Estimated by a model fitted to DFT

orthorhombic N2 O1 Si2 (space group Cmc21), defect pair of Ga substituting for N and Ta substituting for Si (GaN–TaSi) by ML-predicted hybrid DFT (HSE06) (remark: shallow levels aren't counted) -> trap depth Ec − Et (0/-) 2.53 eV
α-Al2O3, defect pair of In substituting for Al and Zn substituting for Al (InAl–ZnAl) by ML-estimated hybrid DFT (HSE06) (remark: shallow levels aren't counted) -> trap depth Ec − Et (+/0) 7.54 eV
HfSiO4 (space group I41/amd), B on Hf's site next to Cd on Hf's site by ML-estimated hybrid DFT (HSE06) (remark: shallow levels aren't counted) -> trap depth Ec − Et (0/-) 6.32 eV
monoclinic HfO2 (space group P21/c), B on Hf's site next to Lu on Hf's site by ML-estimated hybrid DFT (HSE06) (remark: shallow levels aren't counted) -> trap depth Ec − Et (+/0) 5.13 eV
rutile SnO2, defect pair of C substituting for O and Se substituting for O (CO–SeO) by estimated hybrid DFT (HSE06) (remark: shallow levels aren't counted) -> trap depth Ec − Et (6+/4+) 1.65 eV
gallium nitride (GaN), defect pair of S substituting for N and Be at an interstitial site (S_N–Be_i) by estimated hybrid DFT (HSE06) (remark: shallow levels aren't counted) -> trap depth Ec − Et (3+/+) 0.38 eV
zinc oxide (ZnO), defect pair of P substituting for O and P substituting for O (PO–PO) by ML-hybrid DFT (HSE06) (remark: shallow levels aren't counted) -> trap depth Ec − Et (-/2-) 0.03 eV
diamond cubic Si (space group Fd-3m), interstitial Co next to interstitial Ni by ML-estimated hybrid DFT (HSE06) (remark: shallow levels aren't counted) -> trap depth Ec − Et (+/0) 0.12 eV
α-quartz SiO2 (space group P3221), I on O's site next to Zr on Si's site by surrogate hybrid DFT (HSE06) (remark: shallow levels aren't counted) -> trap depth Ec − Et (-/2-) 0.13 eV
β-Si3N4, defect pair of Ga substituting for Si and P substituting for Si (GaSi–PSi) by ML-predicted hybrid DFT (HSE06) (remark: shallow levels aren't counted) -> trap depth Ec − Et (0/2-) 1.24 eV
wurtzite BeO (space group P63mc), B on Be's site next to Ga on Be's site by estimated hybrid DFT (HSE06) (remark: shallow levels aren't counted) -> trap depth Ec − Et (4-/5-) 0.22 eV
beta-Ga2O3 (space group C2/m), defect pair of As substituting for O and Mo substituting for Ga (AsO–MoGa) by ML-hybrid DFT (HSE06) (remark: shallow levels aren't counted) -> trap depth Ec − Et (6+/5+) 3.5 eV
fluorite CeO2, defect pair of the O vacancy and Cr at an interstitial site (V_O–Cr_i) by estimated hybrid DFT (HSE06) (remark: shallow levels aren't counted) -> trap depth Ec − Et (4+/3+) 1.41 eV
cubic Y2O3 (space group Ia-3), Sb on Y's site next to interstitial Fe by estimated hybrid DFT (HSE06) (remark: shallow levels aren't counted) -> trap depth Ec − Et (0/2-) 1.02 eV
alpha-quartz GeO2 (space group P3121), Sc on Ge's site next to interstitial Cu by estimated hybrid DFT (HSE06) (remark: shallow levels aren't counted) -> trap depth Ec − Et (2+/+) 4.98 eV
2H-WS2, defect pair of K substituting for W and Mg substituting for W (KW–MgW) by ML-estimated hybrid DFT (HSE06) (remark: shallow levels aren't counted) -> trap depth Ec − Et (0/-) 1.04 eV
monoclinic ordered Hf0.5Zr0.5O2 (space group Pc), defect pair of Re substituting for Zr and the O vacancy (ReZr–VO), modeled as an ordered alloy by estimated hybrid DFT (HSE06) (remark: shallow levels aren't counted) -> trap depth Ec − Et (2-/3-) 0.61 eV
3C-SiC, defect pair of B substituting for Si and Cr substituting for Si (BSi–CrSi) by ML-predicted hybrid DFT (HSE06) (remark: shallow levels aren't counted) -> trap depth Ec − Et (+/0) 1.72 eV
aluminum nitride (AlN), defect pair of Nb substituting for Al and Sc substituting for Al (NbAl–ScAl) by surrogate hybrid DFT (HSE06) (remark: shallow levels aren't counted) -> trap depth Ec − Et (0/-) 0.48 eV
cuprite (Cu2O), defect pair of C substituting for Cu and Ti substituting for Cu (CCu–TiCu) by ML-hybrid DFT (HSE06) (remark: shallow levels aren't counted) -> trap depth Ec − Et (2+/+) 1.41 eV
bixbyite In2O3 (space group Ia-3), Ge on In's site next to interstitial Co by ML-predicted hybrid DFT (HSE06) (remark: shallow levels aren't counted) -> trap depth Ec − Et (3+/2+) 0.97 eV
cadmium telluride (CdTe), defect pair of Br substituting for Te and Br substituting for Te (BrTe–BrTe) by surrogate hybrid DFT (HSE06) (remark: shallow levels aren't counted) -> trap depth Ec − Et (2+/0) 0.05 eV
monoclinic indium gallium zinc oxide (InGaZnO4) (space group P2/m), defect pair of Lu substituting for Zn and Re substituting for Zn (LuZn–ReZn), modeled as an ordered alloy by ML-predicted hybrid DFT (HSE06) (remark: shallow levels aren't counted) -> trap depth Ec − Et (3+/2+) 0.7 eV
magnesium oxide (MgO), defect pair of Cu at an interstitial site and Fe at an interstitial site (Cu_i–Fe_i) by ML-hybrid DFT (HSE06) (remark: shallow levels aren't counted) -> trap depth Ec − Et (5+/4+) 5.61 eV
BN (space group F-43m), Cd on B's site next to Mg on B's site by ML-estimated hybrid DFT (HSE06) (remark: shallow levels aren't counted) -> trap depth Ec − Et (-/2-) 3.37 eV
rhombohedral perovskite LaAlO3, defect pair of Fe substituting for Al and the Al vacancy (FeAl–VAl) by estimated hybrid DFT (HSE06) (remark: shallow levels aren't counted) -> trap depth Ec − Et (+/0) 4.49 eV